Estimates from a network trained on simulations.

GaAgSnSe2S2 in I-42m by ML-r2SCAN meta-GGA => mean linear thermal expansion at 300 K 7.7 ppm/K
MgN2Si in C222, missing N atom (v(N)) by ML-HSE06 hybrid DFT (remark: further charges may be stable) => transition level above valence band (0/-1) 4.17 eV
a-Te-Nb-Ge-Bi-O (cation ratio Te:Nb:Ge:Bi = 51:24:20:5) by ML-r2SCAN+rVV10 (remark: a learned potential made the glass) => Young's modulus 55 GPa
Si2ON2 in Cmc21, interstitial Li by an ML model of the study of a defect (r2SCAN, against HSE06's band edges) (remark: further charges may be stable) => defect's formation energy in mid-gap, under the growth that favours it 0.37 eV